The numbers that follow are not calculations or measurements: all are machine-learned estimates of what the specified method would give. Some random noise has been added.

ML-r2SCAN predicts the bulk-to-interface transfer energy (dopant energy at the best interface site minus that in the semiconductor) for the Co (hcp)/Ge(110) interface with C at an interstitial site (remark: an idealized interface) to be -3.9 eV.
The ML-r2SCAN prediction for the segregation energy of one Na atom in an interstitial position in the interfacial region of amorphous HfO2/Ge(001) (remark: an idealized interface; a learned potential made the glass) is -3.7 eV.
Note on the WSi2/Ge(110) heterointerface hosting one Se atom in place of a host Ge atom (remark: an idealized interface): interfacial segregation energy with ML-r2SCAN is -2.11 eV.
The ML-r2SCAN prediction for the segregation energy per atom (most stable interface position minus a position inside the semiconductor) of the Au_i defect at the interface of SiGe(001) with an overlayer of Ru2Si (remark: an idealized interface) is -1.9 eV.
With ML-r2SCAN, the segregation energy for N occupying one Si site at the plane of contact between TaMoN and SiGe(110) (remark: an idealized interface) is -1.7 eV.
The table lists the ML-r2SCAN dopant segregation energy for the Ge_Si substitutional defect at the interface between Zr5Si3 and Si(111) (remark: an idealized interface) as about 0.2 eV.
For the HfW2 (relaxed from COD 1538989)/Ge(001) heterointerface hosting Mg occupying one Ge site (remark: an idealized interface), the ML-r2SCAN segregation energy (dopant energy at the best interface site minus that inside the semiconductor) is -2.0 eV.
If you need the segregation energy (energy change on moving the dopant from inside the semiconductor to its most stable interface site) for an interface between amorphous Ti0.8Zr0.2O2 and Ge(001) containing Hf at an interstitial site (remark: an idealized interface; a learned potential made the glass), ML-r2SCAN gives about -6.3 eV.
The ML-r2SCAN result for the dopant segregation energy of an interface between V3B2 and Si(111) containing interstitial Cr (remark: an idealized interface) is -3.19 eV.
Applied to an interstitial Zr atom at the interface of Si(001) with an overlayer of Ni3Ge (Cu3Au type) (remark: an idealized interface), ML-r2SCAN gives the segregation energy (energy change on moving the dopant from inside the semiconductor to its most stable interface site) as about -2.5 eV.
System: an extra Hf atom between lattice sites at the Si(111) face beneath a layer of V3Pt (relaxed from COD 1538794) (remark: an idealized interface); functional: ML-r2SCAN; bulk-to-interface segregation energy: -2.1 eV.
Evaluating the segregation energy (final minus initial energy as the dopant leaves the semiconductor interior for the best interface site) for one Nb atom in an interstitial position at the interface that Si(001) forms with Zr5Pb3 (remark: an idealized interface) with ML-r2SCAN gives about -2.6 eV.
The ML-r2SCAN data give the interfacial segregation energy for the Mg_Ge substitutional defect placed at the Pt3Si-on-Ge(111) interface (remark: an idealized interface) as about -2.28 eV.
If ML-r2SCAN is used for interstitial Ti at the buried interface of Ni3Ge-covered Ge(110) (remark: an idealized interface), the resulting dopant segregation energy is -3.2 eV.
